Estimates, from a fitted model

For each compound: ML-estimated melting point [K]; ML-estimated enthalpy of formation [eV atom⁻¹]; ML-estimated Debye characteristic temperature [K]
Fe2Se3 1050, -0.35, 214
Na2 Nb2 Ni1 O9 Ti1 1666, -2.6, 515
In9 Rh8 Y26 1318, -0.66, 229
Rb3TbCl6 1073, -2.4, 163
europium(III) iodide (EuI3) 841, -1.5, 116
Cs4Si8.55Al0.45 985, -0.16, 210
TcAs4 1373, -0.26, 416
Cs2LaBr5 987, -2.2, 134